Estimates for ideal, clean interfaces

BaWO$_{4}$ (001) on a BaH$_{2}$ (100) substrate
functional: ML-r2SCAN+rVV10
work of separation: 0.78 J m⁻²

CuInS$_{2}$ (110) on a Bi$_{2}$SiO$_{5}$ (110) substrate
functional: ML-r2SCAN+rVV10
work of separation: 0.99 J m⁻²

RbLuSe$_{2}$ (0001) on a Pd$_{3}$P$_{2}$S$_{8}$ (0001) substrate
functional: ML-r2SCAN+rVV10
work of separation: 0.56 J m⁻²

SrTiO$_{3}$ (100) on a ZnSnP$_{2}$ (100) substrate
functional: ML-r2SCAN+rVV10
work of separation: 0.59 J m⁻²

Nb (110)/MgWO$_{4}$ ($\bar{1}$11)
functional: ML-r2SCAN+rVV10
remark: this method failed a lab check: a work of adhesion's change between two substrates
work of separation: 2.12 J m⁻²

δ-NbN (100) on a K$_{2}$PdCl$_{6}$ (100) substrate
functional: ML-r2SCAN+rVV10
remark: this method failed a lab check: work of separation
work of separation: 0.6 J m⁻²

TmIn$_{3}$ (111) on a PrHg (111) substrate
functional: ML-r2SCAN+rVV10
work of separation: 1.87 J m⁻²

Bi (0001)/MoN (10$\bar{1}$0)
functional: ML-r2SCAN+rVV10
remark: this method has passed no lab check, and failed one on pairs that react
work of separation: 0.75 J m⁻²

MnPt (110) on a PdHg (101) substrate
functional: ML-r2SCAN+rVV10
work of separation: 2.67 J m⁻²

Fe$_{3}$O$_{4}$ (110) on a B$_{6}$P (10$\bar{1}$1) substrate
functional: ML-r2SCAN+rVV10
remark: this method failed a lab check: work of separation
work of separation: 2.2 J m⁻²

TiN (100) on a ScRh$_{3}$ (110) substrate
functional: ML-r2SCAN+rVV10
work of separation: 2.77 J m⁻²

AgInS$_{2}$ (110) on a KHoS$_{2}$ (10$\bar{1}$4) substrate
functional: ML-r2SCAN+rVV10
work of separation: 0.65 J m⁻²